Provenance: each value below was estimated by a machine-learned model emulating the named method, and none was calculated or measured. Some random noise has been added.

According to surrogate r2SCAN, the relaxed film-substrate work of separation for Fe(110) bonded to MoB(112) (α-MoB structure) with C at 0.45 monolayer coverage in between (remark: not checked against measurements) equals 3.58 J/m².
Our surrogate HSE06 estimate of the neutral binding energy (referenced to the two isolated neutral defects, positive if pairing is favoured) for wurtzite AlN containing an extra Mn atom between lattice sites and substitutional Si on the N site as nearest neighbours is 5.4 eV.
In the surrogate HSE06 description of a pair of adjacent defects in Ge comprising the Cu_i defect and the Cr interstitial (remark: all defects neutral), the defect-pair binding energy is 0.3 eV.
As for SiGe, ordered as zinc blende (the real alloy is random) containing the O interstitial and substitutional Li on the Si site as nearest neighbours, the pair binding energy (neutral charge states, negative if unbound) with surrogate HSE06 comes out at about 1.82 eV.
With exchange and correlation described by surrogate HSE06, the trap binding energy (last interstitial only, all species neutral, positive if trapped) for interstitial Zn bound to the TeV cluster in Ge (Fd-3m) is 4.06 eV.
Applied to In(101) bonded to N-ended TaN(0001) (tungsten carbide structure) with 3.0 C atoms per square nanometre in between (remark: this method has passed no lab check, and failed one on pairs that react), surrogate r2SCAN+rVV10 gives the relaxed work of adhesion as 2.4 J/m².
For the pairwise binding energy for the product of one Au atom in an interstitial position falling into a single Si vacancy in SiGe (remark: all defects neutral), the surrogate HSE06 value is about 3.30 eV.
Surrogate r2SCAN predicts the work of separation for C-ended W2C(110) (ζ-Fe2N structure) coated with Mo(110), with Al at a coverage of 1/2 ML at the boundary (remark: not checked against measurements) to be 3.49 J/m2.
In this work, the total binding energy (fully separated minus clustered, neutral charge states throughout) for a cluster of one Al and one S substituted next to a vacancy in Si at the surrogate HSE06 level is 4.0 eV.
The surrogate HSE06 value of the complex binding energy (sum of the two neutral formation energies minus that of the neutral pair) for a defect pair in ZnSe with the Y-on-Zn substitution next to a single Ta interstitial is 0.7 eV.
Result for one Nb atom in an interstitial position attached to a complex of one vacancy and two Mg on adjoining lattice sites in Ge, surrogate HSE06 level, interstitial binding energy (relative to the existing neutral cluster and a distant neutral interstitial, positive if bound): 2.2 eV.
[surrogate HSE06] The defect-pair binding energy (all species neutral, positive for attraction) for Ag on the Si sublattice next to one Cr atom in place of a host Si atom in SiGe, ordered as zinc blende (the real alloy is random) is 0.63 eV.
Our surrogate HSE06 estimate of the defect binding energy (pair and separate parts all uncharged, positive means bound) for a pair of adjacent defects in germanium comprising a single Ca atom replacing Ge and substitutional Te is about 1.9 eV.
What does surrogate r2SCAN+rVV10 give for the relaxed adhesion energy (work per area to split the interface, minimized over which surface keeps the impurity) of Au(001) in contact with ZrSiO4(101) (zircon structure) across an interface containing 0.73 ML of H (remark: this method failed a lab check: a work of adhesion's change between two substrates)? 0.9 J/m².
The short answer is that the surrogate r2SCAN+rVV10 work of adhesion (energy per area to part the interface into relaxed surfaces, leaving the impurity where the energy is lower) for the Os(0001)/ReB2(11-20) (rhenium diboride structure) interface after the addition of C at 1/4 monolayer coverage (remark: this method has passed no lab check, and failed one on pairs that react) is 5.11 J/m².
